TaFeAs(110) [F-43m, #216] | ML-r2SCAN | ionization potential: 4.1 eV
MnSiS₃(110) [C2/c, #15] | ML-r2SCAN | ionization potential: 5.9 eV
Cu₃AuAl₄Te₈(111) [P1, #1] | ML-r2SCAN | ionization potential: 5.1 eV
Cd₆Ga₂O₉(2-1-12) [P-31m, #162] | ML-r2SCAN | ionization potential: 5.4 eV
Ga₂AsN(010) [Pmc2₁, #26] | ML-r2SCAN | ionization potential: 5.2 eV
Ba₁₇Ta₆Sn₄Cl₆O₃₃(110) [P1, #1] | ML-r2SCAN+rVV10 | ionization potential: 3.9 eV
NaNbO3 [R-3], (0001) surface | ML-r2SCAN | ionization potential: 5.5 eV
BaMgAsF [P4/nmm], (112) surface | ML-r2SCAN | ionization potential: 3.9 eV
Ba3La4O9 [R3], (01-18) surface | ML-r2SCAN | ionization potential: 3.5 eV
C₁₃H₁₈F₃NO₄(40-1) [P2₁, #4] | ML-r2SCAN | ionization potential: 6.0 eV
CuBiCOBr₄(1-10) [P-1, #2] | ML-r2SCAN+rVV10 | ionization potential: 6.2 eV
K₈RuPtO₁₀(11-20) [P312, #149] | ML-r2SCAN | ionization potential: 2.9 eV
Mg₂ScTi₂TaO₁₀(102) [Pbcm, #57] | ML-r2SCAN | ionization potential: 6.7 eV
KNdMoO5 [C2/m], (001) surface | ML-r2SCAN (remark: 4f levels left out) | ionization potential: 6.3 eV
HgAl₂S₄(001) [P-42c, #112] | ML-r2SCAN+rVV10 | ionization potential: 6.3 eV
Cs6Rb2HfSnO8 [P21], (110) surface | ML-r2SCAN | ionization potential: 2.7 eV
Cs₆As₂TeSe₃S₄(10-1) [P2₁/m, #11] | ML-r2SCAN | ionization potential: 4.1 eV
Y₃TiO₅(OH)₃(100) [P2₁/m, #11] | ML-r2SCAN | ionization potential: 5.9 eV
AgAlTeS(010) [Cc, #9] | ML-r2SCAN+rVV10 | ionization potential: 5.8 eV
K₂SiH₆(100) [Fm-3m, #225] | ML-r2SCAN | ionization potential: 3.8 eV
Bi₃InS₆(010) [Cmc2₁, #36] | ML-r2SCAN+rVV10 | ionization potential: 6.2 eV
AgMg₂BSe₄(001) [I-42m, #121] | ML-r2SCAN+rVV10 | ionization potential: 6.1 eV
Li₂MgTiTe₄(10-1) [C2, #5] | ML-r2SCAN+rVV10 | ionization potential: 5.4 eV
Ba₇I₂F₁₂(001) [I4/mmm, #139] | ML-r2SCAN | ionization potential: 7.2 eV
ZnSiO₃(100) [C2/m, #12] | ML-PBEsol | ionization potential: 6.9 eV
CsCa₂Cl₅(100) [Cmmm, #65] | ML-r2SCAN+rVV10 | ionization potential: 7.0 eV
Gd₃HfO₅N(110) [Cmc2₁, #36] | ML-r2SCAN | ionization potential: 4.4 eV
MgGeP₂(111) [Pna2₁, #33] | ML-PBEsol | ionization potential: 5.1 eV
Ag₂Mg(CO₃)₂(01-18) [R-3, #148] | ML-r2SCAN | ionization potential: 5.6 eV
LiCu₂RuO₄(11-1) [C2/c, #15] | ML-r2SCAN | ionization potential: 4.5 eV
Rb3SiGe2 [P1], (112) surface | ML-r2SCAN+rVV10 | ionization potential: 2.0 eV
KVOF4 [P21/c], (001) surface | ML-r2SCAN+rVV10 | ionization potential: 8.7 eV